These calculated values have been blurred a little, so none is exact

Formula  Case  Theory  Transition level ε(0/2-) measured from the VBM [eV]
baddeleyite-type hafnia  Mg–Ti complex (Mg_{Hf}–Ti_{Hf})  approximate hybrid DFT (HSE06)  1.18